## V3Al2 [#35], interchange of one Al atom and one V atom, charge: 0
ML-r²SCAN results
ΔE for site exchange of a nearby atom pair: 0.54 eV

## Cu3Au (111)/LaScO3 (100) (orthorhombic perovskite type) stack
ML-r2SCAN+rVV10 results
remark: this method failed a lab check
interface separation energy: 1.12 J/m^2

## β-(Al0.75Ga0.25)2O3–β-AlGaO3 heterointerface on a (−201) β-Al0.5Ga1.5O3 substrate
an ML model of a dielectric-dependent hybrid + spin-orbit coupling results
remark: this method failed a lab check
VBO (β-Al1.5Ga0.5O3 − β-AlGaO3): -0.18 eV

## Sm2O3 [C2/m], (100) surface, from the bulk band edges
ML-HSE06 results
remark: 4f levels left out
ionization potential (IP): 6.19 eV

## ordered GaSb0.75As0.25 [#121], Sb-site Ru
ML-HSE06 results
remark: further charges may be stable
acceptor level (0/-1) above Ev: 0.19 eV

## Cs3SbS4 [Pnma]
ML-r2SCAN+rVV10 results
elastic shear modulus: 7.2 GPa

## ZnInGaTe4 [#82], (110) facet
ML-r²SCAN results
specific surface energy: 0.40 J/m^2

## fcc columbium, Ti in dilute solid solution
ML-r²SCAN results
heat of solution ΔH_sol from the pure element: 0.16 eV